P63/mmc Al5C3N(0001) on Pm-3m TlCl(110) / ML-r²SCAN+rVV10 with HSE06 band edges / valence offset (film less substrate): 1.36 eV
Al<sub>6</sub>CoFe<sub>5</sub> in C2/m / ML-r2SCAN meta-GGA / bulk modulus: 134 GPa
Co<sub>6</sub>FeNi<sub>9</sub> in P6/mmm / ML-HSE06 hybrid DFT / predicted band gap: 0.00 eV
Sr6Ga2Pd3O12 in P-31m / ML-r²SCAN and HSE06 / static dielectric constant: 12.7
ScVO<sub>4</sub> (110) [I4<sub>1</sub>/amd] covered by CdF<sub>2</sub> (110) [Fm-3m] / ML-r²SCAN+rVV10 with HSE06 band edges / valence offset (film less substrate): -1.72 eV
Co<sub>3</sub>Cu<sub>6</sub>Fe<sub>11</sub>O<sub>32</sub>Sc<sub>3</sub> in P2<sub>1</sub>2<sub>1</sub>2<sub>1</sub> / ML-HSE06 hybrid DFT / electronic permittivity: 5.50
monolayer PtSe2 on Cd(10-10) / ML-r²SCAN+rVV10 / unrelaxed work of separation: 0.50 J/m²
amorphous Si95Al5 oxynitride with 16% N / ML-HSE06 hybrid DFT (remark: a learned potential made the glass) / predicted gap with tail states: 5.13 eV
amorphous P81Si14Hf5 oxide / ML-r2SCAN meta-GGA (remark: a learned potential made the glass) / static dielectric constant: 5.09
Sb (0001)/TiO2-ended SrTiO<sub>3</sub> (001) / ML-r²SCAN+rVV10 (remark: this method failed a lab check) / work of separation: 0.42 J/m²
Ga<sub>3</sub>Ni<sub>3</sub>O<sub>14</sub>Si<sub>2</sub>Ta in P321 / ML-r2SCAN meta-GGA (remark: without LO-TO splitting) / highest zone-center phonon frequency: 1025 cm-1
In<sub>4</sub>KLi<sub>3</sub>Mg<sub>8</sub>O<sub>20</sub>Zn<sub>4</sub> in C2/c / ML-HSE06, on the structure from r²SCANh / electronic permittivity in HSE06: 3.39
Zr<sub>24.7</sub>B<sub>13.3</sub>O<sub>47.1</sub>N<sub>14.9</sub> glass / ML-r²SCAN+rVV10 (remark: a learned potential made the glass) / Young's modulus: 124 GPa
B<sub>3</sub>Bi<sub>2</sub>Fe<sub>5</sub>SnZr<sub>8</sub> in Pm / ML-r2SCAN meta-GGA / bulk modulus: 118 GPa
CrF<sub>6</sub>Mo in R-3 / ML-r²SCAN+U / shear modulus: 32.9 GPa
ordered Zr<sub>0.5</sub>Ti<sub>0.5</sub>Nb in P4mm / ML-r2SCAN meta-GGA / predicted band gap: 0.00 eV
Hf<sub>5</sub>Al<sub>3</sub>N (0001) [P6<sub>3</sub>/mcm]/Zn<sub>3</sub>Mo<sub>2</sub>O<sub>9</sub> (001) [P2<sub>1</sub>/m] interface / ML-r²SCAN+rVV10 with HSE06 band edges (remark: this method failed a lab check) / electron barrier: 0.91 eV
B<sub>3</sub>Ga<sub>4</sub>O<sub>13</sub>Sb (10-1) in C2/c / ML-r²SCAN+rVV10 / ionization energy: 7.70 eV
Ca (111)/corundum-type Al<sub>2</sub>O<sub>3</sub> (11−20) / ML-r²SCAN+rVV10 (remark: this method failed a lab check) / work of separation: 1.57 J/m²
Y2CrCuAs2O2 in P-4m2 / ML-HSE06 hybrid DFT / predicted band gap: 0.00 eV
InAlAs (68.75% In)/InPSb (68.75% Sb), coherently strained to (110)-oriented InP / ML-HSE06 + spin-orbit coupling (remark: this method failed a lab check) / hole barrier from the first layer into the second: -0.95 eV
GaSbSc in F-43m / ML-r2SCAN meta-GGA / phonon-limited resistivity at 300 K: 39.7 μΩ cm
Ga<sub>2</sub>Hf<sub>6</sub>Ni<sub>5</sub>Zn in Cmmm / ML-r2SCAN meta-GGA / plasma frequency: 2.91 eV
Cr<sub>2</sub>MgP<sub>2</sub>Se<sub>10</sub> in P-1 / ML-HSE06 hybrid DFT / predicted band gap: 1.15 eV